Estimates for ideal, clean interfaces

ML-predicted r2SCAN+rVV10 predicts that Pm-3m MgAu(110) on Imm2 Cu2SnTe3(010) has a W$_{sep}$ of 0.85 J/m².
ML-predicted r2SCAN+rVV10 gives Pm-3m VIr3(100) on Pm-3m LaMg(100) a W$_{sep}$ of 4.25 J/m².
ML-predicted r2SCAN+rVV10 gives the VTc(110)/Ba$_{2}$ZrO$_{4}$(110) interface (remark: this method failed a lab check: work of separation) a W$_{sep}$ of 1.63 J/m².
ML-predicted r2SCAN+rVV10 gives the LiBr(110)/BeF$_{2}$(10$\bar{1}$1) interface a W$_{sep}$ of 0.59 J/m².
ML-predicted r2SCAN+rVV10 predicts that the CoSi$_{2}$(110)/BiOI(001) interface (remark: this method failed a lab check: work of separation) has a W$_{sep}$ of 0.34 J/m².
ML-predicted r2SCAN+rVV10 gives Fm-3m ThO2(110) on Pnma SrSnO3(001) a W$_{sep}$ of 1.54 J/m².
ML-predicted r2SCAN+rVV10 gives P6/mmm NdGa2(10-11) on P-421c Pd4Se(100) a W$_{sep}$ of 3.55 J/m².
ML-predicted r2SCAN+rVV10 predicts that the Ag$_{3}$AsS$_{3}$(11$\bar{2}$0)/tetragonal GeO$_{2}$(110) interface has a W$_{sep}$ of 0.75 J/m².
ML-predicted r2SCAN+rVV10 gives the orthorhombic CaSnO$_{3}$(100)/ZnSe(110) interface a W$_{sep}$ of 1.23 J/m².
ML-predicted r2SCAN+rVV10 predicts that Fm-3m TaC(100) on Cmcm BaZnOS(010) (remark: this method failed a lab check: work of separation) has a W$_{sep}$ of 0.69 J/m².
ML-predicted r2SCAN+rVV10 predicts that the Mo$_{5}$Ge$_{3}$(110)/GeSe(100) interface (remark: this method failed a lab check: work of separation) has a W$_{sep}$ of 1.95 J/m².
ML-predicted r2SCAN+rVV10 predicts that the ZnAl$_{2}$S$_{4}$(111)/BiPO$_{4}$(0001) interface has a W$_{sep}$ of 1.5 J/m².
ML-predicted r2SCAN+rVV10 predicts that Fd-3m YNi2(110) on Pm-3m ScPt(110) has a W$_{sep}$ of 2.98 J/m².
ML-predicted r2SCAN+rVV10 gives the MnIr(112)/Si(110) interface (remark: this method failed a lab check: work of separation) a W$_{sep}$ of 3.93 J/m².
ML-predicted r2SCAN+rVV10 gives the Ag(100)/SiC$_{2}$N$_{4}$(100) interface (remark: this method failed a lab check: work of separation) a W$_{sep}$ of 0.81 J/m².
ML-predicted r2SCAN+rVV10 gives the Cd(0001)/BaMoO$_{4}$(101) interface (remark: this method failed a lab check: work of separation) a W$_{sep}$ of 0.44 J/m².
ML-predicted r2SCAN+rVV10 predicts that the NiF$_{2}$(100)/cubic BN(110) interface has a W$_{sep}$ of 0.97 J/m².
ML-predicted r2SCAN+rVV10 predicts that the Zr$_{3}$Te(110)/ScSe(100) interface has a W$_{sep}$ of 1.98 J/m².
ML-predicted r2SCAN+rVV10 gives the VP(10$\bar{1}$0)/TiSi$_{2}$(001) [Cmcm] interface a W$_{sep}$ of 2.21 J/m².
ML-predicted r2SCAN+rVV10 predicts that Pnma Co2Si(101) on P4/mbm Ta3B2(111) has a W$_{sep}$ of 5.46 J/m².
ML-predicted r2SCAN+rVV10 gives the Re(0001)/ZrSi$_{2}$(021) interface a W$_{sep}$ of 4.32 J/m².
ML-predicted r2SCAN+rVV10 predicts that Cmcm TiSi2(021) on P63/mmc Tb(10-10) has a W$_{sep}$ of 3.22 J/m².
ML-predicted r2SCAN+rVV10 gives the V(110)/NdAlO$_{3}$(10$\bar{1}$4) interface (remark: this method failed a lab check: work of separation) a W$_{sep}$ of 2.69 J/m².
ML-predicted r2SCAN+rVV10 gives R-3m RbHoO2(10-14) on P-3m1 Ho2O2Se(0001) a W$_{sep}$ of 0.85 J/m².
ML-predicted r2SCAN+rVV10 gives the MgPd(100)/CuAl$_{2}$(101) interface a W$_{sep}$ of 3.54 J/m².
ML-predicted r2SCAN+rVV10 predicts that the CuAl(10$\bar{1}$)/PbClF(001) interface (remark: this method failed a lab check: work of separation) has a W$_{sep}$ of 0.46 J/m².
ML-predicted r2SCAN+rVV10 predicts that the Ta$_{4}$N$_{5}$(001)/Ca$_{4}$Sb$_{2}$O(001) interface (remark: this method failed a lab check: work of separation) has a W$_{sep}$ of 1.66 J/m².
ML-predicted r2SCAN+rVV10 predicts that Ir(001)/Sc-terminated aluminium diboride-structured ScB$_{2}$(0001) (remark: this method has passed no lab check, and failed one on pairs that react) has a W$_{sep}$ of 5.99 J/m².
ML-predicted r2SCAN+rVV10 predicts that P63/mmc BaAgSb(10-10) on P-1 Mg2V2O7(010) has a W$_{sep}$ of 0.88 J/m².
ML-predicted r2SCAN+rVV10 predicts that the hexagonal La(0001)/Fe$_{3}$O$_{4}$(111) interface has a W$_{sep}$ of 2.64 J/m².
ML-predicted r2SCAN+rVV10 gives the InGaSb$_{2}$(100) [zincblende (110)]/LaP(100) interface a W$_{sep}$ of 0.86 J/m².
ML-predicted r2SCAN+rVV10 gives the Pd(110)/SiC(110) [F$\bar{4}$3m] interface (remark: this method failed a lab check: work of separation) a W$_{sep}$ of 3.48 J/m².